# ML estimates for real and hypothetical materials (not calculations)

We ran ML-r²SCAN on CaCu2Si [R-3m] and found that its intrinsic resistivity at 300 K is 13 μΩ·cm.
We ran ML-r²SCAN on CrV2Se2S4 [Pc] and found that its intrinsic resistivity at 300 K is 103 μΩ·cm.
When LaSm2Ta2Ga4Pd15 [I4/mmm] is calculated with ML-r²SCAN, the intrinsic resistivity at 300 K is 27 μΩ·cm.
When V2ReH [I-4m2] is calculated with ML-r²SCAN, the intrinsic resistivity at 300 K is 11 μΩ·cm.
We ran ML-r²SCAN on CaSiB [P-6m2] and found that its intrinsic resistivity at 300 K is 31 μΩ·cm.
We ran ML-r²SCAN on Nd2ScSi3 [P6/mmm] and found that its intrinsic resistivity at 300 K is 45 μΩ·cm.
When Ta5Ge3 [P63/mcm] is calculated with ML-r²SCAN, the intrinsic resistivity at 300 K is 90 μΩ·cm.
We ran ML-r²SCAN on ThZnCuIr [P3] and found that its intrinsic resistivity at 300 K is 39 μΩ·cm.
When CaZr2Al2 [I4/mmm] is calculated with ML-r²SCAN, the intrinsic resistivity at 300 K is 47 μΩ·cm.
We ran ML-r²SCAN on Y2GaGe [Amm2] and found that its intrinsic resistivity at 300 K is 38 μΩ·cm.
When Ta5Te4 [I4/m] is calculated with ML-GGA-PBEsol, the intrinsic resistivity at 300 K is 69 μΩ·cm.
When FeCo3 [P-1] is calculated with ML-r²SCAN, the intrinsic resistivity at 300 K is 3.3 μΩ·cm.
We ran ML-GGA-PBEsol on CoNi3 [R-3m] and found that its intrinsic resistivity at 300 K is 2.3 μΩ·cm.
We ran ML-GGA-PBEsol on YCo2AlC [Cmcm] and found that its intrinsic resistivity at 300 K is 34 μΩ·cm.
When InO2 [P42/mnm] is calculated with ML-GGA-PBEsol, the intrinsic resistivity at 300 K is 31 μΩ·cm.
When Mo3SnO [Pm-3m] is calculated with ML-r²SCAN, the intrinsic resistivity at 300 K is 42 μΩ·cm.
When In4As3Se [P-4m2] is calculated with ML-PBEsol + spin-orbit coupling, the intrinsic resistivity at 300 K is 37 μΩ·cm.
We ran ML-r²SCAN on LaMg2Ge2 [P4/mmm] and found that its intrinsic resistivity at 300 K is 29 μΩ·cm.
We ran ML-r²SCAN on BaNdInPd2Au [Pnma] and found that its intrinsic resistivity at 300 K is 53 μΩ·cm.
We ran ML-r²SCAN on GaGe7 [P-43m] and found that its intrinsic resistivity at 300 K is 30 μΩ·cm.
When BaZn4 [P63/mmc] is calculated with ML-r²SCAN, the intrinsic resistivity at 300 K is 49 μΩ·cm.
We ran ML-r²SCAN on NdZn3Pb [I4mm] and found that its intrinsic resistivity at 300 K is 26 μΩ·cm.
When ScZr4Ge5 [I4/m] is calculated with ML-GGA-PBEsol, the intrinsic resistivity at 300 K is 27 μΩ·cm.
We ran ML-PBEsol + spin-orbit coupling on Al3W [P4/mmm] and found that its intrinsic resistivity at 300 K is 18 μΩ·cm.
When Pd3Pt2In4 [C2/m] is calculated with ML-r²SCAN, the intrinsic resistivity at 300 K is 10 μΩ·cm.
We ran ML-r²SCAN on Zr2C [P-31m] and found that its intrinsic resistivity at 300 K is 45 μΩ·cm.
We ran ML-r²SCAN on TmGaIn [P-3] and found that its intrinsic resistivity at 300 K is 39 μΩ·cm.
We ran ML-GGA-PBEsol on Y2WIr3 [P63/mmc] and found that its intrinsic resistivity at 300 K is 50 μΩ·cm.
We ran ML-r²SCAN on ScPtAg2 [Amm2] and found that its intrinsic resistivity at 300 K is 12 μΩ·cm.
When ScPdZn4 [F-43m] is calculated with ML-r²SCAN, the intrinsic resistivity at 300 K is 35 μΩ·cm.
When Sr5Ca2Zn2 [Cmce] is calculated with ML-r²SCAN, the intrinsic resistivity at 300 K is 55 μΩ·cm.
When HfNb3C4 [Pm-3m] is calculated with ML-GGA-PBEsol, the intrinsic resistivity at 300 K is 20 μΩ·cm.